According to ML-HSE06, the (010) facet of topaz (Al<sub>2</sub>SiO<sub>4</sub>F<sub>2</sub>) (from the bulk band edges) has an ionisation energy of 11.0 eV.
At the ML-r²SCAN+rVV10 level, the CaHg<sub>4</sub>Se<sub>5</sub> (101) surface [P-1, #2] (from the bulk band edges) shows an ionisation energy of 5.7 eV.
According to ML-HSE06, the (010) surface of BaAu2SiSe4 [I222] (from the bulk band edges) has an ionisation energy of 5.3 eV.
According to ML-r2SCAN, the Al<sub>4</sub>Si<sub>2</sub>GeSe<sub>2</sub>S<sub>2</sub> (11-1) surface [P2<sub>1</sub>, #4] (from the bulk band edges) has an ionisation energy of 5.7 eV.
At the ML-r2SCAN level, the CdGa<sub>10</sub>O<sub>16</sub> (01-12) surface [R3m, #160] (from the bulk band edges) shows an ionisation energy of 7.0 eV.
At the ML-r²SCAN+U level, the ZrNb<sub>3</sub>Co<sub>3</sub>Sn<sub>3</sub>O<sub>20</sub> (10-11) surface [R3, #146] (from the bulk band edges) shows an ionisation energy of 7.6 eV.
At the ML-r2SCAN level, the B<sub>4</sub>SO<sub>5</sub> (100) surface [Cmce, #64] (from the bulk band edges) shows an ionisation energy of 7.3 eV.
According to ML-r2SCAN, the (110) surface of BaGe2O5 [P-1] (from the bulk band edges) has an ionisation energy of 6.6 eV.
According to ML-r2SCAN, the (001) surface of Cs3(HSeO4)(SeO4) [P21/m] (from the bulk band edges) has an ionisation energy of 6.2 eV.
At the ML-r2SCAN level, the Ag<sub>3</sub>PSe<sub>4</sub> (100) surface [Pmn2<sub>1</sub>, #31] (from the bulk band edges) shows an ionisation energy of 5.4 eV.
At the ML-r²SCAN+rVV10 level, the CaFe<sub>2</sub>AsS<sub>2</sub> (116) surface [I-4m2, #119] (from the bulk band edges) shows an ionisation energy of 4.7 eV.
According to ML-r²SCAN+rVV10, the (110) surface of Cs2TeS3 [Cmc21] (from the bulk band edges) has an ionisation energy of 4.7 eV.